Learned estimates of DFT results for possibly hypothetical materials (not first-principles results)

Calculations on InNb on an amorphous ZrO2 substrate with ML-r2SCAN meta-GGA (remark: a learned potential made the glass; this method failed a lab check) yield an effective work function of 4.03 eV.

With ML-r2SCAN meta-GGA, we obtain for crystalline Nb3Pt on an amorphous HfSiO4 substrate, with 2 interfacial O atoms per nm² (remark: a learned potential made the glass; this method failed a lab check) an effective work function of 4.24 eV.

With ML-r2SCAN meta-GGA, we obtain for crystalline Ta3TiN4 on an amorphous ZrO2 substrate (remark: a learned potential made the glass; this method failed a lab check) an effective work function of 3.97 eV.

With ML-r2SCAN meta-GGA, we obtain for crystalline W3ZrN4 on an amorphous ZrO2 substrate (remark: a learned potential made the glass; this method failed a lab check) an effective work function of 4.24 eV.

With ML-r2SCAN meta-GGA, we obtain for crystalline Zr3Hf on amorphous ZrO2 with 4.5 O/nm² between them (remark: a learned potential made the glass; this method failed a lab check) an effective work function of 3.50 eV.

Calculations on crystalline TaTcC2 on amorphous HfSiO4 with ML-r2SCAN meta-GGA (remark: a learned potential made the glass; this method failed a lab check) yield an effective work function of 4.48 eV.

With ML-r2SCAN meta-GGA, we obtain for crystalline HfZr on an amorphous Al2O3 substrate, with 4.5 interfacial O atoms per nm² (remark: a learned potential made the glass; this method failed a lab check) an effective work function of 3.57 eV.

With ML-r2SCAN meta-GGA, we obtain for MgZr on an amorphous Al2O3 substrate (remark: a learned potential made the glass; this method failed a lab check) an effective work function of 3.43 eV.

Calculations on crystalline Ni3Ti on amorphous Al2O3 with 4.5 O/nm² between them with ML-r2SCAN meta-GGA (remark: a learned potential made the glass; this method failed a lab check) yield an effective work function of 4.59 eV.

With ML-r2SCAN meta-GGA, we obtain for ZnW on an amorphous SiO2 substrate (remark: a learned potential made the glass; this method failed a lab check) an effective work function of 4.01 eV.

With ML-r2SCAN meta-GGA, we obtain for Ti3Ag on amorphous ZrO2 (remark: a learned potential made the glass; this method failed a lab check) an effective work function of 3.76 eV.

Calculations on crystalline Ti3Ag on an amorphous Al2O3 substrate, with 7 interfacial O atoms per nm² with ML-r2SCAN meta-GGA (remark: a learned potential made the glass; this method failed a lab check) yield an effective work function of 3.69 eV.

With ML-r2SCAN meta-GGA, we obtain for crystalline MoTiC2 on an amorphous Al2O3 substrate, with 4.5 interfacial O atoms per nm² (remark: a learned potential made the glass; this method failed a lab check) an effective work function of 4.24 eV.

Calculations on ScTa on an amorphous Al2O3 substrate with ML-r2SCAN meta-GGA (remark: a learned potential made the glass; this method failed a lab check) yield an effective work function of 3.46 eV.

Calculations on TcSi on amorphous Al2O3 with ML-r2SCAN meta-GGA (remark: a learned potential made the glass; this method failed a lab check) yield an effective work function of 4.27 eV.

Calculations on crystalline Mo3TiN4 on an amorphous ZrO2 substrate with ML-r2SCAN meta-GGA (remark: a learned potential made the glass; this method failed a lab check) yield an effective work function of 3.80 eV.

With ML-r2SCAN meta-GGA, we obtain for ZrY on an amorphous HfO2 substrate (remark: a learned potential made the glass; this method failed a lab check) an effective work function of 3.31 eV.

Calculations on HfV on an amorphous SiO2 substrate with ML-r2SCAN meta-GGA (remark: a learned potential made the glass; this method failed a lab check) yield an effective work function of 3.66 eV.

Calculations on Ni3Nb on amorphous ZrO2 with 7 O/nm² between them with ML-r2SCAN meta-GGA (remark: a learned potential made the glass; this method failed a lab check) yield an effective work function of 4.55 eV.

With ML-r2SCAN meta-GGA, we obtain for NbLa on amorphous SiO2 (remark: a learned potential made the glass; this method failed a lab check) an effective work function of 3.09 eV.

With ML-r2SCAN meta-GGA, we obtain for Ag3Sr on an amorphous SiO2 substrate (remark: a learned potential made the glass; this method failed a lab check) an effective work function of 3.03 eV.

Calculations on BaCr on an amorphous HfO2 substrate with ML-r2SCAN meta-GGA (remark: a learned potential made the glass; this method failed a lab check) yield an effective work function of 3.29 eV.

With ML-r2SCAN meta-GGA, we obtain for Os3Bi on an amorphous Al2O3 substrate (remark: a learned potential made the glass; this method failed a lab check) an effective work function of 4.33 eV.

Calculations on Co3Bi on amorphous ZrO2 with 4.5 O/nm² between them with ML-r2SCAN meta-GGA (remark: a learned potential made the glass; this method failed a lab check) yield an effective work function of 4.77 eV.